Predictions of a model fitted to DFT for possibly hypothetical materials:

formula; symmetry; theory; mh* [m_0]
AgSF5; Cc; ML-r2SCAN meta-GGA; 6.9